# A fitted model's guesses for known or invented materials (not first-principles results)

Within ML-HSE06 + SOC, a CdSSe (31.25% Se)/In0.375Al0.625As0.6875P0.3125 heterostructure, coherently strained to (001)-oriented GaP is found to have a predicted second layer's gap of 1.36 eV.
ordered LaZr0.5Ti0.5Ir in No. 72 was studied in ML-r2SCAN meta-GGA, where its formation energy with spin-orbit coupling equals -0.74 eV/atom.
As2CoNiSr in No. 119 was studied in ML-r2SCAN meta-GGA, where its log moment slope with log volume equals 0.64.
CrCuKSSe2 in No. 11 was studied in ML-r2SCAN meta-GGA, where its spin polarisation of current equals 5 %.
Within ML-r²SCAN+rVV10, AsCdKSe4 in No. 11 is found to have a density of 4.47 g/cm³.
Within ML-r²SCAN + SOC, sodium metazirconate (Na2ZrO3) in No. 15 is found to have a conduction spin splitting of 0.0 meV.
Within ML-r2SCAN meta-GGA, Al2S2Se2Sr in No. 66 (calculated at 300 K) is found to have an isochoric heat capacity of 1.46 MJ/(m³ K).
Within ML-r2SCAN meta-GGA, SiNi48BP22 in Pmma is found to have a size of the spin polarisation at Fermi level of 3.6 %.
BiLi7S2 in No. 92 was studied in ML-r²SCAN+rVV10 and r²SCAN, where its largest longitudinal e equals 0.07 C/m².
manganese(III) sulfide (Mn2S3) in No. 148 was studied in ML-r2SCAN meta-GGA, where its elastic constant (C12) equals 32 GPa.
Within ML-r2SCAN meta-GGA, Y14Si5Ni3Ag10Sn2 in Pmmm is found to have a Poisson ratio of 0.287.
Nb2O6Ra in No. 55 was studied in ML-r²SCAN shifted to the HSE06 gap, where its refractive index at 589 nm (along c) equals 2.30.
CdGeK2Te4 in No. 121 was studied in ML-r²SCAN+rVV10 shifted to the HSE06 gap, where its efficiency of an ideal solar cell 0.5 μm thick by direct absorption equals 12.5 %.
Mn3Bi9S8O16 in P21/c was studied in ML-r²SCAN shifted to the HSE06 gap, where its direct absorption at 589 nm equals 0.0 per μm.
Y6In4CoBi2Sb2 in P-62m was studied in ML-r²SCAN+rVV10, where its lowest plasma frequency equals 1.85 eV.
A neutral In vacancy in Al2In in No. 70 (under indium-rich conditions) was studied in ML-r2SCAN meta-GGA, where its change of net moment equals 0.00 μB.
Within ML-r2SCAN meta-GGA, CoNaW in No. 70 is found to have a reflectance (450 nm) of 52.1 %.
Within ML-r²SCAN+U, CuF2Zn in No. 141 is found to have a magnetic moment of 0.000 μB/atom.
CuRuRhGe in I-4m2 was studied in ML-r2SCAN meta-GGA, where its lowest plasmon equals 20.2 eV.
Mg4Zn2Cd2Bi2Te11 in P21212 was studied in ML-HSE06 hybrid DFT, where its predicted least direct gap equals 1.65 eV.
CaCd2Cu4O7 in No. 1 (calculated at 300 K) was studied in ML-r²SCAN+U, where its median speed (heat carriers) equals 2.56 km/s.
BiAs3O9 in P-3m1 was studied in ML-r²SCAN shifted to the HSE06 gap, where its onset of direct absorption at 1 per μm equals 4.55 eV.
Within ML-r²SCAN+rVV10, As2BiTe3Ti6 in No. 12 is found to have an absorption of a small sphere in water (700 to 1350 nm) of 6.63 μm²/μm³.